Machine-learning estimates for known or invented materials (not simulated directly)

With ML-r²SCAN, we obtain for Au1 Ca2 Ga4 Ir3 in No. 115 an elastic stiffness constant C<sub>13</sub> of 115 GPa.

With ML-r2SCAN+U, we obtain for B2 F50 Ni15 Sr7 in No. 59 an elastic stiffness constant C<sub>13</sub> of 53 GPa.